Machine-learning estimates (not calculations)

Within ML-DFT-r2SCAN, amorphous SiO2/HfO2 with a mixed-oxide dipole layer (50% Cs, 50% Nb) (remark: a learned potential made the glass; this method failed a lab check; the HfO2 is largely crystalline) is found to have a threshold voltage shift of -1.21 V.
amorphous SiO2/HfO2 with a mixed-oxide dipole layer (50% Ce, 50% Li) was studied in ML-DFT-r2SCAN (remark: a learned potential made the glass; this method failed a lab check; the HfO2 is largely crystalline), where its threshold voltage shift equals -0.73 V.
amorphous SiO2/HfO2 with a mixed-oxide dipole layer (75% Lu, 25% B) was studied in ML-DFT-r2SCAN (remark: a learned potential made the glass; this method failed a lab check; the HfO2 is largely crystalline), where its threshold voltage shift equals -0.20 V.
amorphous SiO2/HfO2 with a mixed-oxide dipole layer (75% Lu, 25% Na) was studied in ML-DFT-r2SCAN (remark: a learned potential made the glass; this method failed a lab check; the HfO2 is largely crystalline), where its threshold voltage shift equals -0.69 V.
amorphous SiO2/HfO2 with a mixed-oxide dipole layer (50% Dy, 50% Te) was studied in ML-DFT-r2SCAN (remark: a learned potential made the glass; this method failed a lab check; the HfO2 is largely crystalline), where its threshold voltage shift equals -0.48 V.
Within ML-DFT-r2SCAN, amorphous SiO2/HfO2 with an oxide layer of 50% Ce and 50% Ho (remark: a learned potential made the glass; this method failed a lab check; the HfO2 is largely crystalline) is found to have a threshold voltage shift of -0.42 V.
Within ML-DFT-r2SCAN, amorphous SiO2/HfO2 with a mixed-oxide dipole layer (75% Ho, 25% Zr) (remark: a learned potential made the glass; this method failed a lab check; the HfO2 is largely crystalline) is found to have a threshold voltage shift of -0.28 V.
amorphous SiO2/HfO2 with an oxide layer of 75% La and 25% W was studied in ML-DFT-r2SCAN (remark: a learned potential made the glass; this method failed a lab check; the HfO2 is largely crystalline), where its threshold voltage shift equals -0.50 V.